Surrogate-model predictions

Within ML-r2SCAN+rVV10, rock-salt TbN (100) with a FeB-type ZrGe (010) overlayer (remark: this method failed a lab check: work of separation) is found to have a W_sep of 1.92 J m⁻².
Within ML-r2SCAN+rVV10, orthorhombic BaZnOS (110) with a tetragonal BaS3 (100) overlayer is found to have a W_sep of 1 J m⁻².
TiSi2 (111) [Fddd] with a trigonal Ti6O (10-10) overlayer was studied in ML-r2SCAN+rVV10, where its W_sep equals 4.17 J m⁻².
tetragonal BiOF (001) with a D022 NbGa3 (112) overlayer was studied in ML-r2SCAN+rVV10 (remark: this method failed a lab check: work of separation), where its W_sep equals 0.89 J m⁻².
Within ML-r2SCAN+rVV10, L12 VIr3 (100) with a cubic SrHg (110) overlayer is found to have a W_sep of 2.82 J m⁻².
the Mo2N (001)/Pb (001) interface was studied in ML-r2SCAN+rVV10 (remark: this method has passed no lab check, and failed one on pairs that react), where its W_sep equals 1.7 J m⁻².
cubic YP (100) with a tetragonal Fe2B (001) overlayer was studied in ML-r2SCAN+rVV10, where its W_sep equals 2.34 J m⁻².
Within ML-r2SCAN+rVV10, tetragonal CoSn2 (101) with a TiSi2 (001) [Fddd] overlayer is found to have a W_sep of 2.24 J m⁻².